Estimates, from a fitted model

Columns: ML-estimated fundamental band gap [electronvolts]; ML-estimated compression modulus [GPa]
Si0.046Ge0.945Sn0.0089Sb0.0001, 0.71 73
Cu0.2Ag0.8I, 2.81 25.6
Ga1.2Cu0.23Se2.77, 1.52 40.0
GaSr2Te5Y, 1.16 34.0
CdK2S6Si2, 3.33 23.8
BiSe3Y, 0.61 41.2
CsSn0.82Ge0.18Br3, 1.87 16.8
Fe4O4S4Ti, 0.74 81
Ca2Ge2O7Sr, 5.18 84
Al2Ba2Ga2Na2S9, 3.85 37.8
BrO4PbRh, 1.73 50
Cd3As0.82P1.18, 0.27 60
Sr3Se3NO8, 4.18 52
H2MgO8Te2, 3.78 79
RbDyAs4, 0.82 31.1
La0.97Pr0.03BN2 [#2], 3.24 132
Ca3O12Sc2Sn3, 4.43 152
AgClIn2Se3, 1.71 28.8
Cs2Se2Zn, 3.50 18.6
Cl7K3Mn2, 5.14 23.3
Tl6Se0.5S0.5I4, 1.83 15.7
Ni0.5Bi1.5SeI2O11, 3.19 52
Nb0.6Ti0.4O2, 0.53 194
GeIn5Sb3Te, 0.26 47.0
Bi3Cl5MnS3, 1.81 35.1
Tl0.2Cu0.8AlS2, 2.61 70
Ge0.01Te0.99Pb0.98S0.02, 0.31 40.9
CdEuSe4Sn, 1.93 35.2
EuIn2N1.96O0.04, 0.59 102
LaB0.8Al0.2S3, 2.84 55
GdV2La0.75Bi0.25O8, 3.23 114
CdMg2Se3 [#9], 3.11 52